Learned estimates of DFT results for possibly hypothetical materials

Calculations on triclinic Hg5Zn12GeSe6S12 [P1, No. 1] with ML-r2SCAN+rVV10 yield an estimated direct band gap of 1.0 eV. With ML-HSE06 hybrid DFT, we obtain for rhombohedral CsK2Cu3P2 [R-3m, No. 166] an estimated direct band gap of 1.9 eV. With ML-r2SCAN+rVV10, we obtain for monoclinic KSc2V3B3O6F19 [Pm, No. 6] an estimated direct band gap of 3.1 eV. Calculations on cubic Fr2KLuCl6 [Fm-3m, No. 225] with ML-r2SCAN+rVV10 yield an estimated direct band gap of 5.8 eV. With ML-HSE06 hybrid DFT, we obtain for monoclinic HgC4N3H5Br2 [P21/m, No. 11] an estimated direct band gap of 3.5 eV. With ML-r2SCAN+rVV10, we obtain for orthorhombic La2MoO7 [P21212, No. 18] an estimated direct band gap of 2.5 eV. With ML-HSE06 hybrid DFT, we obtain for triclinic IAu7TcP7F48 [P-1, No. 2] an estimated direct band gap of 1.9 eV. With ML-r2SCAN+rVV10, we obtain for orthorhombic TlCuNpTe3 [Cmcm, No. 63] an estimated direct band gap of 0.6 eV. With ML-HSE06 hybrid DFT, we obtain for Ba2OsN4 [I41md] an estimated direct band gap of 2.0 eV. With ML-r2SCAN+U, we obtain for triclinic Ba4In3SnMo4F24 [P-1, No. 2] an estimated direct band gap of 2.4 eV. Calculations on rhombohedral Tl2CeAsTe4 [R3, No. 146] with ML-r2SCAN+rVV10 yield an estimated direct band gap of 0.7 eV. Calculations on monoclinic TiNb2MoO10 [P21/m, No. 11] with ML-r2SCAN meta-GGA yield an estimated direct band gap of 2.4 eV. Calculations on monoclinic Li10MnO6 [Pc, No. 7] with ML-r2SCAN+U yield an estimated direct band gap of 3.3 eV. With ML-r2SCAN meta-GGA, we obtain for hexagonal Mg7Zr2O8(OH)6 [P63, No. 173] an estimated direct band gap of 5.0 eV. With ML-r2SCAN+rVV10, we obtain for triclinic Ca(H2SO4)2(HSO4)2 [P-1, No. 2] an estimated direct band gap of 6.9 eV. With ML-r2SCAN meta-GGA, we obtain for tetragonal CaTiV2O8 [I41/amd, No. 141] an estimated direct band gap of 2.6 eV.